Machine-learning estimates

- Ba$_{2}$Pd$_{3}$SO$_{4}$ (P2/m), neutral barium vacancy, Ba-rich: ML-r2SCAN energy of formation 6.58 eV
- Ta2NbCoC8 (P6/mmm): ML-r2SCAN E$_{form}$ -0.02 eV atom⁻¹
- Sc$_{2}$Cu$_{6}$Zn (P$\bar{3}$m1): ML-r2SCAN modulus of elasticity in shear 29.8 GPa
- LiBa$_{2}$Mg$_{3}$ (R$\bar{3}$m), (01$\bar{1}$2) slab: ML-r2SCAN vacuum work function 2.47 eV
- TmMnO3 (Pnma): ML-r2SCAN E$_{form}$ -3.07 eV atom⁻¹
- CdZnS2 (Pmc21), Si on Zn's site: ML-HSE06 (remark: further charges may be stable) (0/+1) level relative to the valence band maximum 2.27 eV
- Al$_{0.54}$Si$_{0.24}$Ta$_{0.18}$Y$_{0.04}$O$_{1.8}$ glass: ML-r2SCAN (remark: a learned potential made the glass) ΔE$_{f}$ -3.06 eV atom⁻¹
- BaSrGa4Ge4 (Pna21): ML-r2SCAN incompressibility 53 GPa